# Neural-network predictions for known or invented materials (not simulated directly)

We ran ML-r2SCAN+rVV10 with HSE06 band edges on a Sr$_{3}$V$_{2}$O$_{8}$ (01$\bar{1}$2)/SnO$_{2}$ (110) heterostructure and found that its valence band step from SnO$_{2}$ to Sr$_{3}$V$_{2}$O$_{8}$ is 0.15 eV. When Zr6SiBr12 (R-3) (at 300 K) is calculated with ML-r2SCAN+rVV10, the isotopically pure κ$_{ph}$ is 1.25 W/(m·K).